Estimates, from a fitted model

# ML-estimated lattice thermal conductivity [W/(m K)]; ML-estimated bulk modulus [GPa]; ML-estimated volume per atom [Å^3]
TbCsSO (P4/nmm) = 2.5, 56, 24.0
Zn₃YP₃ (P6₃/mmc) = 4.6, 74, 19.56
ScAu0.25Rh0.75Sn = 3.5, 122, 19.07
PdGe₀.₁As₂Te₀.₉ = 1.5, 71, 21.7
Sn₈Fe₂La = 1.7, 75, 22.6
Lu₂BeTe = 5.5, 69, 22.8
Cu2Hg4GeTe4S3 = 0.38, 52, 26.0
Ba0.23Sr0.69Fe4Sb12.04 = 1.7, 87, 22.9